Estimates, from a fitted model

Columns: ML-estimated volume per atom [Å³]; ML-estimated shear modulus [gigapascals]
Mg4OF6 is 10.50 61
NiH8S2N6O2 [P21/c] is 10.18 9.7
La2AuReO6 is 14.12 46.0
Tl0.92Na0.08YS2O8 is 14.21 22.4
CAs3N4Br7 is 25.8 5.8
CrAg2F6 is 13.74 12.8
ordered In0.5Ga0.5O is 13.88 58
La0.9Gd0.1Ti0.5Co0.05Ni0.45O3 is 12.16 80
CsNa7(CoO3)2 is 16.13 18.2
BC9Br2Cl5O2F2 is 18.02 4.22
Li2Co2B12O21 [C2/c] is 8.92 63
Be3SeS2 is 15.29 62
Rb2Mn3Te4 [Ibam] is 33.3 9.7
Ba5GeCl6O4 is 24.8 18.6
K4Li2H18PdCl2O20 is 10.96 10.2
Na9Li3Pr3B7O21 is 11.82 32.9
MgGaRu4O7 is 10.72 67
K4W2OF10 is 16.00 15.8
VCu4BiPbS6 is 19.59 24.3
Mg3NiGe11 is 19.20 36.4
SrAgC is 22.1 26.8
Zn4RuW2Cl4O8 is 17.90 21.4
LuSi2Au2 is 17.73 47.7
MnAgTe6S16O6F30 is 18.58 6.3
CsK2BiF6 [C2/c] is 20.5 12.8
Y2GaH2O5Br is 12.99 38.7
VAlPd2 is 14.41 45.8
SnP3Nb2 is 17.52 85
Yb4Al2O9 is 12.71 72
V9H5O5Ta is 8.94 93
Y6PtBr10 is 30.5 13.2
Ag2ZnGeS4 is 21.4 20.4